| Compound | Symmetry | Theory | Remark | Result |
|---|---|---|---|---|
| monolayer MoSi2N4 on Pb(110) | - | ML-r2SCAN+rVV10 | - | unrelaxed work of separation 0.29 J/m² |
| Mn$_{8}$CrFe$_{5}$Sn$_{2}$B$_{10}$ | R$\bar{3}$ | ML-r2SCAN meta-GGA | - | bulk modulus 163 GPa |
| In0.5Al0.125Ga0.375As/In0.6875Al0.3125As0.25P0.75 on InP(001) | - | ML-HSE06 with spin–orbit coupling | this method failed a lab check | electron barrier from the first layer into the second 0.47 eV |
| amorphous Ti42S32Se26 | - | ML-r2SCAN+rVV10 | a learned potential made the glass | formation energy -1.22 eV/atom |